amorphous As86La14 oxynitride with 9% N; ML-r²SCAN (remark: a learned potential made the glass); estimated Eg including tail states 2.9 eV
melt-quenched amorphous GeAsTeS (atomic ratio Ge:As:Te:S = 16:15:35:34); ML-HSE06 (remark: a learned potential made the glass); estimated electronic band gap ignoring tail states 1.8 eV
melt-quenched amorphous Si–Sr–O (28.3 at.% Si, 7.5 at.% Sr and 64.2 at.% O); ML-r²SCAN (remark: a learned potential made the glass); estimated Eg including tail states 4.3 eV
amorphous Si$_{0.23}$Sb$_{0.25}$Te$_{0.52}$; ML-r²SCAN+D3 (remark: a learned potential made the glass); estimated electronic band gap ignoring tail states 1.2 eV
melt-quenched amorphous Si–Al–Y–O–N (31.6 at.% Si, 4 at.% Al, 1.1 at.% Y, 48.1 at.% O and 15.2 at.% N); ML-HSE06 (remark: a learned potential made the glass); estimated Eg including tail states 4.8 eV
melt-quenched amorphous Si–Al–O–N (26.9 at.% Si, 9.5 at.% Al, 54.7 at.% O and 8.9 at.% N); ML-HSE06 (remark: a learned potential made the glass); estimated Eg including tail states 5.1 eV
melt-quenched amorphous GeAs (atomic ratio Ge:As = 39:61); ML-r²SCAN+D3 (remark: a learned potential made the glass); estimated electronic band gap ignoring tail states 1.3 eV
melt-quenched amorphous Mg–Al–Si–Ti–O (17.2 at.% Mg, 11.5 at.% Al, 7 at.% Si, 5.3 at.% Ti and 59 at.% O); ML-HSE06 (remark: a learned potential made the glass); estimated Eg including tail states 4.7 eV
melt-quenched amorphous Si–La–Y–O (21.7 at.% Si, 7.5 at.% La, 6.4 at.% Y and 64.3 at.% O); ML-r²SCAN (remark: a learned potential made the glass); estimated Eg including tail states 4.6 eV
melt-quenched amorphous AsSbSe (atomic ratio As:Sb:Se = 12:7:81); ML-HSE06 (remark: a learned potential made the glass); estimated electronic band gap ignoring tail states 1.9 eV
melt-quenched amorphous GaGeSe (atomic ratio Ga:Ge:Se = 16:28:56); ML-r²SCAN+D3 (remark: a learned potential made the glass); estimated electronic band gap ignoring tail states 1.7 eV
melt-quenched amorphous Al–Si–Y–O (22.5 at.% Al, 12.4 at.% Si, 2.6 at.% Y and 62.5 at.% O); ML-HSE06 (remark: a learned potential made the glass); estimated Eg including tail states 5.6 eV
melt-quenched amorphous La–Si–Ta–O–N (19.9 at.% La, 15.4 at.% Si, 2.3 at.% Ta, 55 at.% O and 7.5 at.% N); ML-HSE06 (remark: a learned potential made the glass); estimated Eg including tail states 4.7 eV
melt-quenched amorphous Si–Ta–O–N (24.3 at.% Si, 9.9 at.% Ta, 50.7 at.% O and 15.1 at.% N); ML-HSE06 (remark: a learned potential made the glass); estimated Eg including tail states 3.5 eV
melt-quenched amorphous GaSbTeSe (atomic ratio Ga:Sb:Te:Se = 15:10:18:57); ML-r²SCAN+D3 (remark: a learned potential made the glass); estimated electronic band gap ignoring tail states 1.1 eV
melt-quenched amorphous Sc–Si–Al–Ta–O (16.9 at.% Sc, 11 at.% Si, 6.2 at.% Al, 2.6 at.% Ta and 63.2 at.% O); ML-HSE06 (remark: a learned potential made the glass); estimated Eg including tail states 5.4 eV
melt-quenched amorphous Ta–Al–Si–O (14.9 at.% Ta, 13.6 at.% Al, 4.6 at.% Si and 66.9 at.% O); ML-r²SCAN (remark: a learned potential made the glass); estimated Eg including tail states 3.8 eV
melt-quenched amorphous PbGeTeSe (atomic ratio Pb:Ge:Te:Se = 7:15:67:11); ML-r²SCAN+D3 (remark: a learned potential made the glass); estimated electronic band gap ignoring tail states 1.0 eV
melt-quenched amorphous Sr–Ga–Ta–O (18.8 at.% Sr, 14.7 at.% Ga, 7.3 at.% Ta and 59.2 at.% O); ML-HSE06 (remark: a learned potential made the glass); estimated Eg including tail states 4.7 eV
melt-quenched amorphous Si–Mg–Al–O (17.8 at.% Si, 11.2 at.% Mg, 9.7 at.% Al and 61.3 at.% O); ML-HSE06 (remark: a learned potential made the glass); estimated Eg including tail states 5.4 eV
amorphous Sb85Pa15 oxide; ML-HSE06 (remark: a learned potential made the glass); estimated Eg including tail states 3.6 eV
amorphous La48Al39Si13 oxide; ML-r²SCAN (remark: a learned potential made the glass); estimated Eg including tail states 4.2 eV
melt-quenched amorphous Ta–Si–O (24.6 at.% Ta, 4.7 at.% Si and 70.8 at.% O); ML-HSE06 (remark: a learned potential made the glass); estimated Eg including tail states 4.7 eV
melt-quenched amorphous Si–Sc–O (31.9 at.% Si, 1.7 at.% Sc and 66.4 at.% O); ML-r²SCAN (remark: a learned potential made the glass); estimated Eg including tail states 5.1 eV